Machine-learning estimates, not calculations

| Crystal | Functional | Remark | W_sep [J/m2] |
|---|---|---|---|
| Pnma PtGe(011) on P-6m2 InSe(0001) | ML-predicted r²SCAN+rVV10 | this method failed a lab check: work of separation | 0.35 |